Predictions of a model fitted to DFT for possibly hypothetical materials (not simulated directly).

ML-r2SCAN+rVV10 with HSE06 band edges run on hexagonal Cr2AlC (0001)/tetragonal Bi2O2Se (103) interface (remark: this method failed a lab check) finished: barrier height Φ_Bn = -0.44 eV
ML-r2SCAN+rVV10 with HSE06 band edges run on hexagonal ThNi2 (0001)/orthorhombic AlO2H (100) interface, fit 2 (remark: this method failed a lab check) finished: barrier height Φ_Bn = 3.47 eV
ML-r2SCAN+rVV10 with HSE06 band edges run on Immm Nb3B4(001) on P63/mmc CuScO2(10-10) (remark: this method failed a lab check) finished: barrier height Φ_Bn = 1.58 eV
ML-r2SCAN+rVV10 with HSE06 band edges run on Pnnm NiSb2(101) on I4/mmm Bi2O2Se(112) (remark: this method failed a lab check) finished: barrier height Φ_Bn = -0.23 eV
ML-r2SCAN+rVV10 with HSE06 band edges run on trigonal Ta2C (0001)/monoclinic LaNbO4 (010) interface (remark: this method failed a lab check) finished: barrier height Φ_Bn = 0.83 eV
ML-r2SCAN+rVV10 with HSE06 band edges run on cubic Ag (110)/cubic PbSe (100) interface (remark: this method failed a lab check) finished: barrier height Φ_Bn = -0.29 eV
ML-r2SCAN+rVV10 with HSE06 band edges run on monoclinic CoGe (100)/monoclinic Bi2Se3O10 (110) interface (remark: this method failed a lab check) finished: barrier height Φ_Bn = 1.58 eV
ML-r2SCAN+rVV10 with HSE06 band edges run on hexagonal TaB2 (10-11)/orthorhombic ZrGeTe4 (010) interface (remark: this method failed a lab check) finished: barrier height Φ_Bn = 0.35 eV
ML-r2SCAN+rVV10 with HSE06 band edges run on tetragonal TiAl3 (001)/cubic CeO2 (111) interface (remark: this method failed a lab check) finished: barrier height Φ_Bn = 0.74 eV
ML-r2SCAN+rVV10 with HSE06 band edges run on hexagonal MoC (10-10)/cubic LiBr (100) interface (remark: this method failed a lab check) finished: barrier height Φ_Bn = 4.23 eV
ML-r2SCAN+rVV10 with HSE06 band edges run on cubic Pd3Sn (100)/cubic ZrO2 (110) interface, fit 2 (remark: this method failed a lab check) finished: barrier height Φ_Bn = 2.13 eV
ML-r2SCAN+rVV10 with HSE06 band edges run on orthorhombic TiSi (110)/tetragonal Ba2OTe (001) interface (remark: this method failed a lab check) finished: barrier height Φ_Bn = 0.65 eV
ML-r2SCAN+rVV10 with HSE06 band edges run on I4/mmm NbPd3(112) on Cc Cu2SnS3(010) (remark: this method failed a lab check) finished: barrier height Φ_Bn = -0.13 eV
ML-r2SCAN+rVV10 with HSE06 band edges run on cubic NiAl (110)/hexagonal Na3P (0001) interface (remark: this method failed a lab check) finished: barrier height Φ_Bn = 0.27 eV
ML-r2SCAN+rVV10 with HSE06 band edges run on orthorhombic Y3Ge5 (011)/tetragonal BaMoO4 (001) interface (remark: this method failed a lab check) finished: barrier height Φ_Bn = 0.83 eV
ML-r2SCAN+rVV10 with HSE06 band edges run on I4/mmm NbPd3(112) on Pnma YAlO3(001) (remark: this method failed a lab check) finished: barrier height Φ_Bn = 3.34 eV
ML-r2SCAN+rVV10 with HSE06 band edges run on cubic MgPd (100)/monoclinic Ca3WO6 (010) interface, fit 3 (remark: this method failed a lab check) finished: barrier height Φ_Bn = 0.53 eV
ML-r2SCAN+rVV10 with HSE06 band edges run on cubic ScAl3 (111)/triclinic In4Sn3O12 (001) interface (remark: this method failed a lab check) finished: barrier height Φ_Bn = -0.61 eV
ML-r2SCAN+rVV10 with HSE06 band edges run on tetragonal TaRu (101)/tetragonal MgGeAs2 (100) interface (remark: this method failed a lab check) finished: barrier height Φ_Bn = 0.87 eV
ML-r2SCAN+rVV10 with HSE06 band edges run on P63/mmc TaS2(0001) on P-4m2 AlInP2(100) [zincblende (110)] (remark: this method failed a lab check) finished: barrier height Φ_Bn = 1.42 eV
ML-r2SCAN+rVV10 with HSE06 band edges run on cubic ThSe (100)/rhombohedral CuGaO2 (01-12) interface (remark: this method failed a lab check) finished: barrier height Φ_Bn = 0.40 eV
ML-r2SCAN+rVV10 with HSE06 band edges run on cubic Co (110)/monoclinic TiS3 (001) interface (remark: this method failed a lab check) finished: barrier height Φ_Bn = 0.18 eV
ML-r2SCAN+rVV10 with HSE06 band edges run on Pnma Ru2Si(100) on P-3m1 Ge2Sb2Te5(0001) (remark: this method failed a lab check) finished: barrier height Φ_Bn = 0.12 eV
ML-r2SCAN+rVV10 with HSE06 band edges run on orthorhombic ZrGe2 (010)/tetragonal Si3Ge (110) [diamond structure (100)] interface, fit 3 (remark: this method failed a lab check) finished: barrier height Φ_Bn = 0.42 eV